Machine-learning estimates, not calculations

baddeleyite-type hafnium oxide, N-Sc pair (N(O)–Sc(Hf)) by estimated HSE06 hybrid DFT → binding energy (positive means attraction) for (N(O)–Sc(Hf))^2+ from N(O)^3+ + Sc(Hf)^- 1.29 eV
zirconia (ZrO2) (#137), vacancy-mediated C diffusion on the O sublattice, tetragonal, net charge 0 by estimated r2SCAN meta-GGA → migration barrier 1.44 eV
2H-molybdenum disulfide (#194), vacancy-O pair (V(S)–O(i)) by ML-estimated HSE06 hybrid DFT → binding energy (positive means attraction) for (V(S)–O(i))^- from V(S)^- + O(i)^0 1.02 eV
hexagonal gallium nitride, Ta-N pair (Ta(Ga)–N(i)) by surrogate HSE06 hybrid DFT → binding energy (positive means attraction) for (Ta(Ga)–N(i))^- from Ta(Ga)^0 + N(i)^- 1.69 eV
bixbyite indium oxide (#206), As-Cu pair (As(In)–Cu(i)) by ML-HSE06 hybrid DFT → binding energy (positive means attraction) for (As(In)–Cu(i))^3+ from As(In)^2+ + Cu(i)^+ -0.23 eV
zinc-blende ZnSe (F-43m), N on Se's site next to Sb on Zn's site by ML-HSE06 hybrid DFT → binding energy (positive means attraction) for (N(Se)–Sb(Zn))^0 from N(Se)^- + Sb(Zn)^+ 0.94 eV
beta-gallium oxide (#12), Ca-I pair (Ca(Ga)–I(O)) by estimated HSE06 hybrid DFT → binding energy (positive means attraction) for (Ca(Ga)–I(O))^0 from Ca(Ga)^- + I(O)^+ 0.56 eV
3C-SiC (F-43m), Bi on Si's site next to Zn on C's site by ML-HSE06 hybrid DFT → binding energy (positive means attraction) for p-type limit, E_F = E_v -0.01 eV